Task: estimate the ML-r2SCAN result for As in hcp Co at 550 K.
Answer: free energy change per solute atom on segregation from the bulk to grain boundaries -0.51 eV

Q: What does ML-r2SCAN give for Co in hcp Co at 750 K?
A: The free energy change per solute atom on segregation from the bulk to grain boundaries is -0.10 eV.

Q: What does ML-r2SCAN give for P solute in Co at 600 K?
A: The free energy change per solute atom on segregation from the bulk to grain boundaries is -0.87 eV.

Q: What does ML-r2SCAN give for Te solute in Rh at 800 K?
A: The free energy change per solute atom on segregation from the bulk to grain boundaries is -0.90 eV.

Q: What does ML-r2SCAN give for Sr solute in Ag at 450 K?
A: The free energy change per solute atom on segregation from the bulk to grain boundaries is -0.97 eV.

Q: What does ML-r2SCAN give for Ir solute in Ti at 500 K?
A: The free energy change per solute atom on segregation from the bulk to grain boundaries is -0.53 eV.

Task: estimate the ML-r2SCAN result for Zr in Ti at 450 K.
Answer: free energy change per solute atom on segregation from the bulk to grain boundaries -0.17 eV

Task: estimate the ML-r2SCAN result for Cr solute in Pt at 600 K.
Answer: free energy change per solute atom on segregation from the bulk to grain boundaries 0.07 eV

Q: What does ML-r2SCAN give for Re solute in Mo at 450 K?
A: The free energy change per solute atom on segregation from the bulk to grain boundaries is -0.35 eV.

Q: What does ML-r2SCAN give for S solute in Ti at 400 K?
A: The free energy change per solute atom on segregation from the bulk to grain boundaries is -0.52 eV.

Task: estimate the ML-r2SCAN result for Mn solute in Mo at 550 K.
Answer: free energy change per solute atom on segregation from the bulk to grain boundaries -0.40 eV

Q: What does ML-r2SCAN give for Zn solute in Al at 900 K?
A: The free energy change per solute atom on segregation from the bulk to grain boundaries is -0.16 eV.